Crystal & Symmetry & Case & Theory & Formation energy of the unrelaxed defect [eV] \\
\hline
CaTi$_5$O$_{11}$ & Pnma & V$_{\mathrm{O}}$ (q = 0) center, O-rich & ML-DFT (r2SCAN) & 5.8 \\